Machine-learning estimates, not calculations

Q: What does ML-estimated r²SCAN+rVV10 give for the La(111)/TiSi-ended Mn5Si3-type Ti5Si3(0001) interface (remark: this method has passed no lab check, and failed one on pairs that react)?
A: The work of separation (WoS) is 2.59 J m-2.

Task: estimate the ML-estimated r²SCAN+rVV10 result for P-31m PbSb2O6(11-20) on Pm-3m LaAlO3(110).
Answer: work of interfacial separation 2.4 J m-2